Machine-learning estimates for known or invented materials (not first-principles results).

| Compound | Space group | Case | Functional | Remark | Result |
|---|---|---|---|---|---|
| Ag₃TaSe₄ | P4̄3m | neutral missing Ag atom (V_Ag), μ_Ag at the Ag-rich limit | ML-DFT-r2SCAN | - | formation energy 0.83 eV |
| crystalline HfZr on an amorphous Al₂O₃ substrate | - | - | ML-DFT-r2SCAN | a learned potential made the glass | unrelaxed work of separation 4.02 J/m² |
| BaZnTiSe₄ | P4/nbm | - | ML-r²SCAN+rVV10 | - | hole mass 0.98 m_e |
| GaAs0.3125Sb0.6875/MgS0.4375Te0.5625 on AlSb(001) | - | - | ML-HSE06 with spin–orbit coupling | this method failed a lab check | hole barrier from the first layer into the second 1.57 eV |
| Fe₁₀O₁₁ | C2 | - | ML-r²SCAN+U | without LO-TO splitting | highest zone-center phonon 564 cm-1 |
| AlTiTe | P4/nmm | - | ML-DFT-r2SCAN | - | resistivity at 300 K 37.8 μΩ cm |
| Al6Si23C27 | P21/c | (001) surface | ML-RPBE | - | adsorption energy of C by RPBE 2.88 eV |
| SiC₂N₄(110)/Zn₂PN₃(100) | - | - | ML-r²SCAN+rVV10 with HSE06 band edges | - | valence offset (film less substrate) -1.73 eV |
| Li₇Ce₃Co₂PO₄F₁₇ | P1̄ | - | ML-DFT-HSE06 | - | electronic permittivity 2.49 |
| TiBAs₂P₅ | P3̄m1 | - | ML-DFT-r2SCAN | without LO-TO splitting | highest zone-center phonon 749 cm-1 |
| R3m KBrO3(11-20) on P4mm BaTiO3(100) | - | - | ML-r²SCAN+rVV10 with HSE06 band edges | - | valence offset (film less substrate) -0.90 eV |
| Fr₃VO₄ | Pnma | - | ML-DFT-r2SCAN | without LO-TO splitting | highest zone-center phonon 847 cm-1 |
| HfIrCs | F4̄3m | - | ML-DFT-r2SCAN | - | formation energy -0.12 eV/atom |
| HgCd₂Te₃ | Cc | - | ML-r²SCAN+rVV10 | - | hole mass 0.56 m_e |
| CaRh₂O₄ | Cmcm | - | ML-r²SCANh | - | static dielectric constant 13.1 |
| Y5Ge3 on SiGe(110) | - | - | ML-r²SCAN with HSE06 band edges | this method failed a lab check | electron barrier 0.53 eV |
| Pd(N) alloy at 550 K | - | - | ML-DFT-r2SCAN | - | free energy of segregation to grain boundaries -0.38 eV |
| In₅AsN₄ | I4̄ | - | ML-r²SCAN+rVV10 | - | shear modulus 45.2 GPa |
| Pb(001) on V2O5(001) (shcherbinaite structure) | - | - | ML-r²SCAN+rVV10 with HSE06 band edges | - | electron barrier 0.53 eV |
| Mg₂Ge₂Te₃Pb₂Se₃ | Pc | - | ML-DFT-HSE06 | - | formation energy -0.65 eV/atom |
| monoclinic HfZrO₄(001) [ferroelectric hafnia (100)] deposited on BaSiF₆(101̄0), fit 2 | - | - | ML-r²SCAN+rVV10 | this method failed a lab check | work of separation 0.68 J/m² |
| Cu(Sb) alloy at 850 K | - | - | ML-DFT-r2SCAN | - | free energy of segregation to grain boundaries -0.71 eV |
| Mg₄Cu₂BrClO₄ | R3̄m | - | ML-DFT-r2SCAN | - | shear modulus 41.0 GPa |
| FeIr on an amorphous HfO₂ substrate, with 4.5 O/nm² at the interface | - | - | ML-DFT-r2SCAN | a learned potential made the glass; this method failed a lab check | effective work function 5.10 eV |
| Tl₃BrCl₂ | Immm | - | ML-DFT-r2SCAN | - | formation energy -1.09 eV/atom |
| MgZr4Pt4Au2Pb4Sn | I-4 | neutral Pt vacancy, Pt-rich | ML-r²SCAN+rVV10 | - | formation energy 2.82 eV |
| GdMnV₂RhF₁₂ | P3 | - | ML-r²SCAN+U+rVV10 | - | electron effective mass 17.1 m_e |
| β-Ga₂O₃(001) with a La₅Si₃ overlayer | - | - | ML-r²SCAN with HSE06 band edges | this method failed a lab check | electron barrier -0.09 eV |
| YOsIrSn | F-43m | - | ML-DFT-PBEsol | - | bulk modulus 188 GPa |
| β-(Al₀.₆₂₅Ga₀.₃₇₅)₂O₃/β-(Al₀.₃₇₅Ga₀.₆₂₅)₂O₃ interface, (2̄01) orientation, at the in-plane lattice constant of β-Al₀.₅Ga₁.₅O₃ | - | - | an ML model of a dielectric-dependent hybrid with spin–orbit coupling | this method failed a lab check | electron barrier from the first layer into the second -0.47 eV |
| Al₂Sn(BO₃)₂F₂ | I4₁/amd | Sb substituting for Sn (Sb_Sn) | ML-DFT-HSE06 | further charges may be stable | transition level above valence band (0/-1) 3.85 eV |
| InAlAs₂(001) with a RhSi overlayer | - | - | ML-r²SCAN with HSE06 band edges | this method failed a lab check | electron barrier 0.61 eV |